Surrogate-model predictions for known or invented materials.

ML-r2SCAN run on tetragonal Ga4Rh3MgBa2 (space group P-4m2) finished: hyperbolic window width = 0.000 eV
ML-r2SCAN run on Ti4GaOGe2 (space group P-6m2) finished: hyperbolic window width = 0.000 eV
ML-r2SCAN run on SrRhGe2 (space group Immm) finished: hyperbolic window width = 0.000 eV
ML-r2SCAN run on trigonal Pd2Mo4Ni3Zr (space group P3) finished: hyperbolic window width = 0.000 eV
ML-r2SCAN run on orthorhombic NiEuNdSbO7 (space group Cmcm) finished: hyperbolic window width = 0.009 eV
ML-r2SCAN run on tetragonal Pt2Pd4Zn12Mg3Y18 (space group P4/mmm) finished: hyperbolic window width = 0.000 eV
ML-r2SCAN run on trigonal Ga4CSb2P (space group P-3m1) finished: hyperbolic window width = 0.193 eV
ML-r2SCAN run on Sc4N2AsS (space group P-6m2) finished: hyperbolic window width = 0.358 eV
ML-r2SCAN+rVV10 run on orthorhombic Ti2CO2 (space group Pnnm) finished: hyperbolic window width = 0.001 eV
ML-r2SCAN run on hexagonal Rh17Ti2 (space group P6_3/mmc) finished: hyperbolic window width = 0.000 eV
ML-r2SCAN run on orthorhombic Pt5Ir (space group Cmmm) finished: hyperbolic window width = 0.000 eV
ML-r2SCAN run on Ca7Mg6Ta2Ga12Ir6 (space group P-3m1) finished: hyperbolic window width = 0.000 eV
ML-r2SCAN run on Ti2MoRu (space group P4/mmm) finished: hyperbolic window width = 0.000 eV
ML-r2SCAN run on orthorhombic YMg5Ca2 (space group Amm2) finished: hyperbolic window width = 0.000 eV
ML-r2SCAN run on tetragonal GaNi7Sr2P3 (space group I-4m2) finished: hyperbolic window width = 0.016 eV
ML-r2SCAN run on tetragonal InCu2YSi (space group P4/nmm) finished: hyperbolic window width = 0.000 eV
ML-r2SCAN run on tetragonal Ir2ScSb (space group I4_1/amd) finished: hyperbolic window width = 0.000 eV
ML-r2SCAN run on tetragonal Y2Zn2Ge2O (space group I4/mmm) finished: hyperbolic window width = 0.000 eV
ML-r2SCAN run on tetragonal Ca3Ga3Ni4Ge3Ru3 (space group I-4m2) finished: hyperbolic window width = 0.000 eV
ML-r2SCAN run on orthorhombic Pd16Hf3Se14 (space group Ima2) finished: hyperbolic window width = 0.000 eV
ML-r2SCAN run on orthorhombic Mg5Y4Sr2 (space group Immm) finished: hyperbolic window width = 0.000 eV
ML-r2SCAN run on rhombohedral InPd8 (space group R3m) finished: hyperbolic window width = 0.000 eV
ML-r2SCAN run on La2SiN2 (space group P42/mnm) finished: hyperbolic window width = 0.060 eV
ML-r2SCAN run on hexagonal InPd3 (space group P6_3/mmc) finished: hyperbolic window width = 0.000 eV